{"compound": "RbNaNiAs2", "space_group": "Cmcm, orthorhombic", "system": "Na–Ni antisite pair, charge: 0", "method": "ML-DFT-r2SCAN", "energy to exchange two nearby atoms [eV]": 1.51}
{"compound": "PrScS3", "space_group": "Pnma, orthorhombic", "system": "(001) surface plane", "method": "ML-DFT-r2SCAN", "adsorption energy of O by r2SCAN [eV]": 0.81}
{"compound": "a-Te53Sb38Mg9", "method": "ML-r²SCAN+rVV10", "remark": "a learned potential made the glass", "Young's modulus [GPa]": 22.6}
{"compound": "In17Bi7Se4S29", "space_group": "C2, monoclinic", "system": "fluorine on the sulfur site, growth conditions most conducive to defect formation", "method": "ML-r²SCAN with HSE06 band edges", "remark": "further charges may be stable", "formation energy with Fermi level in mid gap [eV]": 0.32}
{"compound": "amorphous Al41Hf37Co22 oxide", "method": "ML-r²SCAN with HSE06's shift", "remark": "a learned potential made the glass; this method failed a lab check", "predicted Tauc gap [eV]": 4.49}
{"compound": "amorphous Ti0.6Nb0.4O1.6N0.4 on GaN", "method": "ML-r²SCAN with hybrid band edges", "remark": "a learned potential made the glass; this method failed a lab check", "electron barrier [eV]": 0.26}
{"compound": "Au(001) on ZnWO4(010) (wolframite structure)", "method": "ML-r²SCAN+rVV10 with HSE06 band edges", "electron barrier [eV]": 1.16}
{"compound": "K2TiSi6O15", "space_group": "Cc, monoclinic", "method": "ML-DFT-r2SCAN", "hole mass [m_e]": 7.9}
{"compound": "Tl3Y2ScS6", "space_group": "C2/m, monoclinic", "system": "temperature: 300", "method": "ML-DFT-r2SCAN", "mean lattice thermal conductivity with one isotope of each element at 300 K by the Boltzmann equation in r2SCAN [W/(m K)]": 1.20}
{"compound": "Ta3Co3GaPAs", "space_group": "P212121", "method": "ML-DFT-HSE06", "predicted band gap [eV]": 0.00}
{"compound": "Mg2NdN3", "space_group": "P-1, triclinic", "system": "at 300 kelvin", "method": "ML-DFT-r2SCAN", "isotopically pure lattice thermal conductivity [W/(m K)]": 4.9}
{"compound": "orthorhombic InS (100)/cubic SrTiO3 (100) heterostructure", "method": "ML-r²SCAN+rVV10 with HSE06 band edges", "valence offset (film less substrate) [eV]": -0.24}
{"compound": "Si with an a-La0.9Ca0.1S1.45 overlayer", "method": "ML-r²SCAN with hybrid band edges", "remark": "a learned potential made the glass; this method failed a lab check", "electron barrier [eV]": 1.30}
{"compound": "Ti3MoN4", "space_group": "I-43m, cubic", "system": "neutral nitrogen vacancy defect, under nitrogen-rich conditions", "method": "ML-DFT-r2SCAN", "formation energy [eV]": 1.45}
{"compound": "cubic CaF2 (110) grown on rhombohedral Cr2O3 (01-12), fit 2", "method": "ML-r²SCAN+rVV10", "remark": "this method failed a lab check", "work of separation [J/m²]": 1.06}
{"compound": "KBaNiSnO6", "space_group": "F-43m, cubic", "method": "ML-DFT-r2SCAN", "predicted band gap [eV]": 0.00}
{"compound": "Ti8Al7N", "space_group": "P4332, cubic", "method": "ML-DFT-r2SCAN", "shear modulus [GPa]": 96}
{"compound": "Bi2O2Se", "space_group": "P21212, orthorhombic", "system": "(001) surface plane", "method": "ML-r²SCAN+rVV10", "ionization energy [eV]": 5.31}
{"compound": "Mn4CaCu5", "space_group": "P4/mmm, tetragonal", "method": "ML-DFT-r2SCAN", "shear modulus [GPa]": 42.8}
{"compound": "La8Fe2C", "space_group": "C2/m, monoclinic", "method": "ML-DFT-r2SCAN", "shear modulus [GPa]": 11.5}
{"compound": "CsLiAg2Cl4", "space_group": "I-42m", "system": "(110) surface, from the bulk band edges", "method": "ML-DFT-HSE06", "ionization energy [eV]": 6.37}
{"compound": "GaN with an a-Si0.8Hf0.2O1.71N0.19 overlayer", "method": "ML-r²SCAN with hybrid band edges", "remark": "a learned potential made the glass; this method failed a lab check", "electron barrier [eV]": 3.43}
{"compound": "Sb2HLaO4·6H2O", "space_group": "Cc, monoclinic", "method": "ML-DFT-r2SCAN", "mean electron effective mass [m_e]": 2.43}
{"compound": "Ru(La) alloy at 550 K", "method": "ML-DFT-r2SCAN", "free energy of segregation to grain boundaries [eV]": -1.62}